Rough figures, taken from calculations and perturbed at random.

For the N<sub>O</sub>-H<sub>i</sub> complex in anatase titanium(IV) oxide, the metastable (4+/3+) defect level below the bottom of the conduction band at the approximate HSE06 level of theory is 2.10 eV.
The approximate r²SCAN functional places the E<sub>mig</sub> along [0 0 1] for Li migration by the interstitial mechanism in AlN (P63mc, wurtzite, charge +1) at about 1.08 eV.
For a system consisting of Fe on Ga's site next to Si on Ga's site in wurtzite GaN (P63mc), the approximate HSE06 binding energy E<sub>b</sub> (positive if bound) for (Fe<sub>Ga</sub>–Si<sub>Ga</sub>)<sup>0</sup> formed from Fe<sub>Ga</sub><sup>1-</sup> + Si<sub>Ga</sub><sup>1+</sup> is 1.0 eV.
In approximate HSE06, the metastable (1+/0) defect level below the bottom of the conduction band associated with the As<sub>Si</sub>-P<sub>Si</sub> complex in 4H-carborundum is about 0.36 eV.
Within approximate r²SCAN, the E<sub>seg</sub> at the most stable site for the Pt(N) alloy at 800 K comes to about -0.99 eV.
Density functional theory with approximate r²SCAN puts the metastable (0/1-) defect level above the top of the valence band for the C<sub>O</sub>-Sc<sub>Zr</sub> complex in monoclinic zirconium(IV) oxide (P2<sub>1</sub>/c) at about 3.00 eV.
